Crystal & Space group & System & Theory & Remark & (0/+) CTL below the CBM [eV] \\
\hline
cubic ordered InAs$_{0.75}$P$_{0.25}$ & P$\bar{4}$3m & interstitial lithium atom (Li$_{\mathrm{i}}$) & ML-r2SCAN+rVV10 with HSE06 band edges & further charges may be stable & 0.00 \\
cubic RhHfSb & F$\bar{4}$3m & antimony vacancy (V$_{\mathrm{Sb}}$) & ML-HSE06 & further charges may be stable & 0.92 \\
rhombohedral BeS & R3m & antisite sulfur on the beryllium sublattice (S$_{\mathrm{Be}}$) & ML-r2SCAN with HSE06 band edges & further charges may be stable & 3.13 \\
ZnSiAs2 & I-42d & Sn on As's site & ML-r2SCAN+rVV10 with HSE06 band edges & further charges may be stable & 1.53 \\
cubic Na$_{3}$SbO$_{3}$ & I$\bar{4}$3m & interstitial hydrogen atom (H$_{\mathrm{i}}$) & ML-r2SCAN with HSE06 band edges & further charges may be stable & 1.88 \\
orthorhombic ordered Hg$_{0.5}$Cd$_{0.5}$S & Pna2$_{1}$ & substitutional chlorine impurity at the sulfur site (Cl$_{\mathrm{S}}$) & ML-HSE06 & further charges may be stable & 0.02 \\
tetragonal AlCN$_{2}$ & I$\bar{4}$2d & nitrogen vacancy (V$_{\mathrm{N}}$) & ML-HSE06 & further charges may be stable & 1.80 \\
triclinic SrGe$_{2}$O$_{5}$ & P$\bar{1}$ & substitutional yttrium impurity at the strontium site (Y$_{\mathrm{Sr}}$) & ML-r2SCAN with HSE06 band edges & further charges may be stable & 0.06 \\
orthorhombic W$_{3}$Tm$_{2}$O$_{12}$ & Pbcn & antisite tungsten on the thulium sublattice (W$_{\mathrm{Tm}}$) & ML-HSE06 & further charges may be stable; 4f levels left out & 2.32 \\
orthorhombic ordered In$_{0.25}$Al$_{0.75}$Sb & Pmm2 & substitutional silicon impurity at the aluminum site (Si$_{\mathrm{Al}}$) & ML-HSE06 & further charges may be stable & 0.15 \\
orthorhombic InMg$_{2}$PN$_{4}$ & Pmn2$_{1}$ & substitutional ytterbium impurity at the indium site (Yb$_{\mathrm{In}}$) & ML-r2SCAN with HSE06 band edges & further charges may be stable & 2.70 \\
cubic Y$_{2}$SrSe$_{4}$ & Fd$\bar{3}$m & substitutional bromine impurity at the selenium site (Br$_{\mathrm{Se}}$) & ML-r2SCAN with HSE06 band edges & further charges may be stable & 0.09 \\